ML estimates for real and hypothetical materials (not calculations).

ML-r2SCAN+rVV10 shifted to the HSE06 gap run on orthorhombic cesium rubidium calcium chloride (CsRbCaCl4) [Cmcm] finished: E_onset (direct absorption, α = 10/μm) = 7.23 eV
ML-r2SCAN+rVV10 shifted to the HSE06 gap run on monoclinic potassium lithium indium sulfide (K3Li2InS4) [Cm] finished: E_onset (direct absorption, α = 10/μm) = 4.33 eV
ML-r2SCAN+rVV10 shifted to the HSE06 gap run on C6H10Cl6N4Ge [P21/c] finished: E_onset (direct absorption, α = 10/μm) = 4.94 eV
ML-r2SCAN+U shifted to the HSE06 gap run on Ba2CaV3SbF17 [C2/c] finished: E_onset (direct absorption, α = 10/μm) = 3.81 eV
ML-r2SCAN shifted to the HSE06 gap run on CaZn2F6 [Pnma] finished: E_onset (direct absorption, α = 10/μm) = 8.82 eV
ML-r2SCAN+rVV10 shifted to the HSE06 gap run on C24H26N2O14Zn2 [P-1] finished: E_onset (direct absorption, α = 10/μm) = 4.17 eV
ML-r2SCAN shifted to the HSE06 gap run on orthorhombic manganese zinc oxide (Mn3ZnO4) [Pmn2_1] finished: E_onset (direct absorption, α = 10/μm) = 3.23 eV
ML-r2SCAN shifted to the HSE06 gap run on K3BeH5 [I4/mcm] finished: E_onset (direct absorption, α = 10/μm) = 5.60 eV